However they are worded, all statements below give machine-learned estimates of the named method's results, not calculations or measurements. Some random noise has been added.

Within ML-predicted DFT-HSE06, the binding energy for neutral defects (positive = bound) for the (Ag$_{\mathrm{i}}$–Ta$_{\mathrm{i}}$) defect complex in zinc blende Si$_{0.5}$Ge$_{0.5}$ (ordered alloy) comes to 0.7 eV.
Method: ML-predicted DFT-HSE06; property: pair binding energy (isolated defects minus complex) for neutral defects; structure: the Be-Li pair (Be(Si)–Li(i)) in Si-I; value: 1.6 eV.
With the ML-predicted DFT-HSE06 functional, the binding energy (positive if they attract) (between neutral defects) for Fe on Ge's site next to P on Ge's site in zinc-blende SiGe (F-43m, an ordered alloy) works out to 1.35 eV.
The E_b for neutral pair from neutral constituents (positive = bound) obtained with ML-predicted DFT-HSE06 for Re on Ge's site next to Sb on Ge's site in diamond-cubic Ge (Fd-3m) is about 1.1 eV.
ML-predicted DFT-HSE06 | Br on Si's site next to interstitial vanadium in diamond cubic Si (Fd-3m) | association energy (neutral defects, positive if bound) | 1.7 eV
According to ML-predicted DFT-HSE06, the E$_{b}$ (neutral pair from neutral constituents, positive = bound) for Cr at an interstitial site adjacent to H at an interstitial site in elemental silicon-I equals about 1.1 eV.
Note on Ca on Si's site next to interstitial Mo in diamond cubic Si (Fd-3m): binding energy for neutral pair from neutral constituents (positive if bound) with ML-predicted DFT-HSE06 is 2.66 eV.
Using ML-predicted DFT-HSE06, we find that the association energy (positive = bound) for neutral defects for the Na–La complex (Na_i–La_Ge) in germanium (Ge) is 1.4 eV.
For a vacancy decorated with three B on adjacent substitutional sites in diamond cubic Si after capturing the Zn_i defect, we find the ML-predicted DFT-HSE06 incremental binding energy (separate cluster and interstitial minus the combined complex, all neutral) to be about 4.31 eV.
The total vacancy-dopant binding energy that ML-predicted DFT-HSE06 assigns to a vacancy with two Si and one N on neighbouring lattice sites in Ge (germanium) (remark: all defects neutral) is 1.3 eV.
The ML-predicted DFT-HSE06 functional places the E_bind (neutral pair from neutral constituents, positive if bound) for a defect pair of La on a lattice site and a W interstitial defect in diamond-cubic Ge at 2.49 eV.
For reference, the ML-predicted DFT-HSE06 E_b (neutral pair from neutral constituents, > 0 is attractive) for interstitial Cu neighboring interstitial Mo (Cuᵢ–Moᵢ) in diamond-cubic germanium is 0.5 eV.
Within the ML-predicted DFT-HSE06 approximation, the interstitial trapping energy for the complex formed when Hf at an interstitial site joins a vacancy with two Be on neighbouring lattice sites in diamond cubic Si (Fd-3m) (remark: all defects neutral) takes the value 3.6 eV.
For reference, the ML-predicted DFT-HSE06 binding energy (positive if they attract) (between neutral defects) for Cr_i–Ag_Ge in zinc-blende SiGe (compositionally ordered alloy) is 1.53 eV.
For the stepwise interstitial binding energy of the vacancy-dopant cluster Sn2V in diamond cubic Si (Fd-3m, cubic) after capturing a single Cu interstitial (remark: all defects neutral), ML-predicted DFT-HSE06 yields 2.65 eV.
